Task: estimate the ML-HSE result for the (10-14) facet of Gd2Ba3TeO9 (space group P-3c1) (from the bulk band edges).
Answer: conduction band minimum below the vacuum level 0.53 eV